Mg8Au2Pt3 (Cmmm)
functional: ML-r2SCAN
interband contribution to ε2 at 1.25 eV: 34.5

InAs(110) (F-43m)/RbDyO2(0001) (R-3m) stack
functional: ML-r2SCAN+rVV10
minimum interfacial distance: 3.61 Å

HfTi2Sn2C2 (R-3m)
functional: ML-r2SCAN
reflectance at a wavelength of 633 nm: 54.1 %

Zr2Cu (Pnma)
functional: ML-r2SCAN+rVV10
lattice vibrational free energy at 200 K: -1.1 meV/atom

a-PTiSrOx (P:Ti:Sr = 49:27:24)
functional: ML-r2SCAN+rVV10
remark: a learned potential made the glass
average bond distance: 2.026 Å

La12Ir6Te (Im-3)
functional: ML-r2SCAN
spin polarization of the density of states at the Fermi level: -1 %

Y2MgRh (P4/mmm)
functional: ML-r2SCAN
reflectance dip wavelength: 491 nm

Al4CuIr2Ga (R-3m)
functional: ML-r2SCAN
interband contribution to ε2 at 2 eV: 13.2

VCr3Ge4 (Pmmm)
functional: ML-r2SCAN
interconnect figure of merit ρλ: 26.6 ×10⁻¹⁶ Ω m²

Ba2La3AlSi2O8F8 (Pba2), (100) surface
functional: ML-r2SCAN
filled surface-state level above Ev: 0.60 eV

Ga3Fe3Co6Ge10 (F-43m)
functional: ML-r2SCAN
D(EF): 0.366 per eV per atom

Bi25GaO39 (P1), silicon-on-gallium substitution (SiGa), growth conditions most conducive to defect formation
functional: ML-r2SCAN with HSE06 band edges
remark: further charges may be stable
E_f(q = +1, EF = E_VBM): -2.07 eV